Machine-learning estimates, not calculations

surrogate r2SCAN+rVV10 run on Sc₂Se₃(001) [Fddd]/AlInN₂(100) [Pmc2₁] [wurtzite (11-20)] finished: ideal work of separation = 0.87 J/m^2